Surrogate-model predictions

ML-r2SCAN+rVV10 predicts that Fddd RuGa2(001) on R-3m RbDyO2(10-11) has an ideal work of separation of 0.58 J/m2.